Estimates, from a fitted model

# ML-estimated fundamental band gap [eV]; ML-estimated thermal conductivity [W/(m K)]
Ba0.85Eu0.15TiS3 is 0.63 0.466
Ho9Si6S24I4Br is 2.8 1.07
FePO3 is 3.3 3.82
HfLi2Br6 is 4.2 0.87
Al0.9Ga0.1P is 2.5 24.5
Ba2Zn0.92Mg0.08Sb2 (Cmc21) is 0.72 0.83
LuAlCdS4 is 3.2 1.84
Mg0.14Cd0.86Se is 2.0 2.81
LiYbS2 is 2.7 2.70
KSmTe2 is 2.2 1.81
Li0.5Zn0.8Si1.5Ga0.2N3 is 4.7 9.9
Cr2WN6 (P42/mnm) is 0.9 24.1
K4Hf3S14 is 2.6 1.78
TlPt3S6I7O15 is 1.9 1.81
Si0.92Sn0.08C is 2.5 98
GdN0.95Si0.05 is 1.3 6.5